Approximate values from a learned model (not calculations).

SrGa2As2 (0001) (#194), from the bulk band edges
functional: ML-HSE
ionization energy: 4.12 eV

Ba3AlN3 (10-10) (#176), from the bulk band edges
functional: ML-HSE
ionization energy: 2.26 eV

PbS (210) (#225), from the bulk band edges
functional: ML-r2SCAN+rVV10
ionization energy: 4.37 eV

MgAl2GeN4 (20-21) (#150), from the bulk band edges
functional: ML-HSE
ionization energy: 6.36 eV